Surrogate-model predictions

Crystal; Symmetry; System; Method; Remark; Result
zinc-blende SiGe; F-43m; Ag on Si's site next to a vacancy of Si, an ordered alloy; ML-predicted HSE06; shallow levels aren't counted; 0/-1 level relative to the VBM 0.41 eV
rutile GeO2; -; Be substituting for Ge in the first coordination shell of Al occupying one Ge site; ML-predicted HSE06; -; association energy for Al_Ge(0) + Be_Ge(+1) → Al_Ge–Be_Ge(+1) 0.88 eV
4H-SiC; -; Co atom occupying a C site next to Mg on the Si site; ML-estimated HSE06; shallow levels aren't counted; +3/+2 level, VBM-referenced 0.11 eV
baddeleyite-type HfO2; -; P-on-Hf substitution immediately neighbouring substitutional Al on the Hf site; ML-estimated HSE06; -; neutral complex dissociation energy 4.16 eV
silicon; -; Cr_i interstitial beside interstitial Cr; surrogate HSE06; -; binding energy (positive if they attract) (Cr_i(0) + Cr_i(+1) → Cr_i–Cr_i(+1)) 0.83 eV
wurtzite GaN; -; Fe on Ga's site next to Nb on Ga's site; ML-HSE06; shallow levels aren't counted; ε(0/-1) referenced to the valence band edge 3.06 eV
InGaZnO4; P2/m; Be_In-K_Ga complex, an ordered alloy; estimated HSE06; -; energy lowering upon pairing, Be_In(-1) + K_Ga(0) → Be_In–K_Ga(-1) 1.27 eV
monoclinic ZrO2; P21/c; Y_Zr substitutional defect with one Mg atom in place of a host Zr atom as its nearest neighbour; surrogate HSE06; shallow levels aren't counted; location of ε(+1/0) above the valence band edge 0.62 eV